Learned estimates of DFT results for real and hypothetical materials (not first-principles results).

crystal & space group & functional & longitudinal sound speed [km/s] \\
\hline
AuPdTbY & F4̄3m & ML-r2SCAN & 3.61 \\
Mg2GaIn & Pbcm & ML-r2SCAN & 4.10 \\
BaMg2(PO4)2 & P-1 & ML-r2SCAN & 5.62 \\
Mn₂Te₃S & Pm & ML-r2SCAN+rVV10 & 2.91 \\
AlPd₆Ta & P4/mmm & ML-r2SCAN & 5.25 \\
Cr₃Si₄O₁₂ & P3m1 & ML-r2SCAN+U & 7.96 \\
Ba₂CrGeN & I4/mcm & ML-r2SCAN & 4.11 \\
InY₂La & R3̄m & ML-r2SCAN & 3.68 \\
Sn₂Co₂Sc₂Y₂Te & Pmmn & ML-r2SCAN & 4.73 \\
Sn₆MgLa & P4/mmm & ML-r2SCAN & 3.33 \\
Ba₃LaB₃O₉ & R3̄ & ML-r2SCAN & 4.67 \\
GaZn₂Pt₉ & P4/mmm & ML-r2SCAN & 4.31 \\
Cu₂BaF₈ & C2/m & ML-r2SCAN & 3.55 \\
Y₂NCl₃ & C2/m & ML-r2SCAN & 3.99 \\
RhNi₂In₉Zn₆Mg₉ & P3 & ML-r2SCAN & 4.00 \\
GaMoF4 & C2/c & ML-r2SCAN+U & 3.41 \\
InNa₃O₃ & P2₁/c & ML-r2SCAN & 4.85 \\
AcSiBO5 & P31 & ML-r2SCAN & 6.30 \\
RuScNiO₆ & P4₂nm & ML-r2SCAN+U & 7.25 \\
MoAuPdO₆ & C2/c & ML-r2SCAN & 4.83 \\
potassium tetrasilicate & P1̄ & ML-r2SCAN & 5.40 \\
Bi₂MgTe₄ & R3̄m & ML-r2SCAN+rVV10 & 2.84 \\
ZnPd₆ & R3̄ & ML-r2SCAN & 4.55 \\
ZnNiGe & P4/nmm & ML-r2SCAN & 4.78 \\
AgRh₅Ca₈ & I4̄ & ML-r2SCAN & 3.98 \\
Ni₁₉AuCa₅ & I4mm & ML-r2SCAN & 5.27 \\
AgPdCo₃ & I4mm & ML-r2SCAN & 4.95 \\
Al₂Pd₃Ca₃ & P6₃/mcm & ML-r2SCAN & 4.57 \\
Zn₁₁Ca & I4/mmm & ML-r2SCAN & 4.78 \\
ScNi6As4 & P-6m2 & ML-r2SCAN & 5.43 \\
Pd₂SrAs₂ & P4/nmm & ML-r2SCAN & 4.20 \\
C10H14B2HgF4N2O4 & P-1 & ML-r2SCAN+rVV10 & 3.19 \\